Surrogate-model predictions

## Yb$_{6}$PdBr$_{14}$ (space group C2/c, no. 15)
ML-r2SCAN meta-GGA results
density of states at the Fermi level with spin-orbit coupling: 1.66 per eV per atom